The ML-estimated in-plane lattice constant of Ca2O4Ti (Fd-3m) is usually quoted as 4.65 ångströms.
The ML-estimated modulus of compression of CoCl2O6 is usually quoted as 11.1 GPa.